Estimated by a model fitted to DFT

Task: estimate the ML-r2SCAN+rVV10 result for tungsten carbide (10-10) deposited on barium zinc oxysulfide (110) (remark: this method failed a lab check: work of separation).
Answer: work of separation 1.5 J m-2